Estimates, from a fitted model

Columns: ML-estimated Young's modulus [GPa]; ML-estimated bulk modulus [gigapascals]; ML-estimated thermal conductivity [W/(m K)]; ML-estimated melting point [kelvins]
Bi0.8Ga1.2O3 is 130 100 3.63 1400
Yb3VO7 is 170 145 2.03 2200
Sr14In4Cu2N7 is 66 47.3 2.11 1300
Mn8F is 180 111 7.6 1500
Nd1.8Sm0.2Se3 is 80 72 0.95 1900
Cs0.3Na0.7O1.87 is 28 24.1 1.16 660
Ti2V8B9N is 480 258 43.6 2800
Y2Ta is 76 62 11.9 1800